Estimates for ideal, clean interfaces

| compound | theory | remark | ideal work of separation [J m-2] |
|---|---|---|---|
| cubic yttrium dihydride (111) grown on trigonal BaMg2P2(0001) | ML-predicted r²SCAN+rVV10 | this method failed a lab check: work of separation | 0.91 |